Output of a DFT surrogate for materials that may not exist

[ML-r2SCAN meta-GGA] Ni3Al9Sr3Na (P2_1/c), Al–Sr exchange defect, charge: 0: energy to exchange two nearby atoms = 2.16 eV
[ML-r2SCAN meta-GGA] GeIrO3 (P-31m), (2-1-14) surface: surface energy = 0.88 J/m²
[ML-r2SCAN+rVV10 with HSE06 band edges] LaYTe3 (Cmcm), As on Te's site, in the growth that favours it most (remark: further charges may be stable): formation energy with Fermi level in mid gap = 0.70 eV
[ML-r2SCAN+rVV10] Y2O3–ZrO2–SiO2 glass (36.1 mol% Y2O3, 53.1 mol% ZrO2, 10.9 mol% SiO2) (remark: a learned potential made the glass): Young's modulus = 121 GPa
[ML-r2SCAN+rVV10] SiO2–Al2O3–Na2O glass (76.5 mol% SiO2, 20.4 mol% Al2O3, 3.1 mol% Na2O) (remark: a learned potential made the glass): density = 2.40 g/cm³
[ML-r2SCAN meta-GGA] Ir4Ni4Zn4YCa7 (Imm2): plasma frequency = 2.86 eV
[ML-r2SCAN+rVV10] Fd-3m MgIn2S4(100) on Fm-3m CoSi2(111) (remark: this method failed a lab check): work of separation = 1.28 J/m²
[ML-r2SCAN with HSE06 band edges] yttrium monosilicide on top of N-terminated diamond(001) (remark: this method failed a lab check): electron barrier = 3.39 eV
[ML-r2SCAN meta-GGA] (Ba,Na)O_x-inserted amorphous SiO2/HfO2 (inserted cations: 75% Ba, 25% Na) (remark: a learned potential made the glass; this method failed a lab check; the HfO2 is largely crystalline): threshold shift = -1.452 V
[ML-r2SCAN meta-GGA] RbAgS2O8 (C2/m): mean lattice thermal conductivity with one isotope of each element at 300 K by the Boltzmann equation in r2SCAN = 1.26 W/(m K)
[ML-r2SCAN+rVV10 with HSE06 band edges] sodium chloride (100)/SrBi2O4(100) heterojunction: valence offset (film less substrate) = -1.72 eV
[ML-HSE06 hybrid DFT] BeHgS2 (Pna2_1), dysprosium dopant on a mercury site (Dy_Hg) (remark: further charges may be stable; 4f levels left out): transition level above valence band (+1/0) = 2.50 eV
[ML-r2SCAN meta-GGA] HfPt6Ag (R-3m): plasma frequency = 4.56 eV
[ML-r2SCAN meta-GGA] VPt2 on top of 4H-SiC(000-1): interface energy = 1.09 J/m²
[ML-r2SCAN meta-GGA] Ir6AlSc17O36 (P1) (remark: without LO-TO splitting): top optical phonon = 703 cm⁻¹
[ML-r2SCAN meta-GGA] ThRh2Ga2 (I4/mmm): predicted band gap = 0.00 eV
[ML-r2SCAN+U and HSE06] IrRbF5 (P-42_1c): static permittivity = 4.87
[ML-r2SCAN meta-GGA] a-ZrO2/largely disordered TcZr interface (remark: a learned potential made the glass): unrelaxed work of separation = 4.26 J/m²
[ML-r2SCAN+U] SrCo2O4 (P21/m): hole mass = 3.5 m_e
[an ML model of a dielectric-dependent hybrid with spin–orbit coupling] bismuth scandate/La0.5Y0.5InO3, (001) orientation, at the in-plane lattice constant of KTaO3 (remark: this method failed a lab check): hole barrier from the first layer into the second = 0.71 eV
[an ML model of a dielectric-dependent hybrid with spin–orbit coupling] LaAl0.5In0.5O3/BiAlO3, (001) orientation, at the in-plane lattice constant of LaGaO3 (remark: this method failed a lab check): hole barrier from the first layer into the second = -0.79 eV
[ML-DD-RSH-CAM] ScNaS2 (R-3m), magnesium dopant on a scandium site (Mg_Sc) (remark: further charges may be stable): transition level above valence band (0/-1) = 0.45 eV
[an ML model of a learned potential] amorphous Mg44As41Y15 oxynitride with 5% N: density = 3.90 g/cm³
[ML-r2SCAN+rVV10] MoI (R-3m), (0001) surface: work function = 4.10 eV